Estimates from a network trained on simulations for known or invented materials.

formula, symmetry, case, functional, energy to exchange two nearby atoms [eV]
In3Ag2, No. 139, "silver–indium anti-site defect pair, charge: 0", ML-DFT (r2SCAN), 0.2